Properties predicted by machine learning for real and hypothetical materials:

Formula; Space group; System; Method; Remark; Result
O-doped Ag at 500 K; -; -; ML-r²SCAN; -; free energy of solute segregation to grain boundaries -0.38 eV
Nb2O3F3; C2/c; -; ML-HSE; -; predicted bandgap energy 0.19 eV
Bi2Ti2O7; P32; (10-10) surface; ML-r²SCAN; -; surface energy σ 0.80 J/m^2
Pt(001)/ZrSi2(001); -; -; ML-r2SCAN+rVV10; this method failed a lab check; work of separation W_sep 5.08 J/m^2
(001)-oriented Ba1 S5 Sr1 Y2 surface; Cmcm; from the bulk band edges; ML-r²SCAN; -; E_vac − E_VBM 5.08 eV
Cu6 Sc5 Y1; Pmmn; neutral V_Sc defect, Sc-rich conditions; ML-r²SCAN; -; formation energy 1.92 eV
(010)-oriented Ag1 Ca1 Pd1 surface; Imma; -; an ML model of the study of adsorption in HSE06+D4 (starting from r2SCAN+rVV10's structures); -; HSE06-D4 adsorption energy of CO -1.41 eV
C4 Ca1 Fe12 Mg3; Pmm2; -; ML-r²SCAN; -; E_f 0.10 eV/atom
1L-SnS/Sb(01-12); -; -; ML-r2SCAN+rVV10 with HSE06 band edges; this method failed a lab check; n-type Schottky barrier height 1.06 eV
BiScTe3; Pnma; neutral Te vacancy, Te-rich; ML-r2SCAN+rVV10; -; formation energy 1.76 eV
Re(0001)/LaPO4(010); -; -; ML-r2SCAN+rVV10 with HSE06 band edges; -; n-type Schottky barrier height 3.40 eV
W(110)/LaPO4(010); -; -; ML-r2SCAN+rVV10; this method failed a lab check; work of separation W_sep 0.87 J/m^2
Ga7 O28 Si8 Tc1; P2; -; ML-HSE; -; electronic dielectric constant 3.11
Ag2 F8 La1 Zn1; P-1; -; ML-r²SCAN; -; E_f -2.61 eV/atom
Au1 Ir1 Sn1; Pnma; -; ML-r²SCAN; -; intraband plasma frequency 4.41 eV
(111)-oriented Na1 O1 Rb3 surface; Pm-3m; -; ML-r²SCAN; -; vacuum work function 2.08 eV
As6 Ca5 Sn2; Pbam; diffusion of interstitial As, path: the easiest; ML-HSE06 on a learned potential's paths; -; migration energy 0.71 eV
Al6Zn3Ni2Au; Pbcn; -; ML-r²SCAN; -; room-temperature resistivity 11.0 micro-ohm cm
a-SiO2/a-HfO2 (oxide layer: 50% B + 50% Gd, 3.6×10¹⁴ cations/cm²); -; -; ML-r²SCAN; "a learned potential made the glass; this method failed a lab check; the HfO2 is largely crystalline"; threshold voltage shift -0.315 V
Ba2GeSe2S2; P21/m; -; ML-r2SCAN+rVV10; -; B_0 35.1 GPa
B2 Mg1 O5 Sr1; P1; vacancy-mediated Sr self-diffusion, ion charge: 2, path: the easiest; ML-HSE06 on a learned potential's paths; -; migration energy 1.88 eV
Cs1 Ge1 I4 Rb1; I4mm; -; ML-r2SCAN+rVV10; -; predicted bandgap energy 0.96 eV
Ni(001)/NaCl(110); -; -; ML-r2SCAN+rVV10; this method failed a lab check; work of separation W_sep 0.74 J/m^2
SiGe (62.5% Ge)/SiGe (90.625% Ge) heterojunction (substrate: Si0.40625Ge0.59375(001)); -; -; ML-HSE06 with spin–orbit coupling; this method failed a lab check; E_c(Si0.09375Ge0.90625) - E_c(Si0.375Ge0.625) 0.14 eV
Ag9 Al12 Ga8 Rh6; Ia-3d; -; ML-r²SCAN; -; predicted bandgap energy 0.00 eV
SiGe(110)/SrCaGe(001) interface; -; -; ML-r2SCAN+rVV10; this method failed a lab check; work of separation W_sep 1.58 J/m^2
Ba2 F14 Ge3 Se3 Tl4; C2/m; -; ML-r²SCAN; -; CBM effective mass 0.60 mₑ
non-crystalline Al–Ge–Te (10 at.% Al, 27 at.% Ge and 63 at.% Te); -; -; ML-r2SCAN+rVV10; a learned potential made the glass; density 5.22 g/cm^3
amorphous SiO2/HfO2 with an oxide layer of 50% Nb and 50% P; -; -; ML-r²SCAN; "a learned potential made the glass; this method failed a lab check; the HfO2 is largely crystalline"; threshold voltage shift -0.383 V
Bi4 Pb1 S7; C2/m; -; ML-r²SCAN; -; B_0 33.8 GPa
Cl2 I4 Li3 Sc1; C2; -; ML-HSE; -; predicted bandgap energy 3.39 eV
amorphous Ni46Ba31Si23 oxide; -; -; ML-r2SCAN+rVV10; a learned potential made the glass; density 4.78 g/cm^3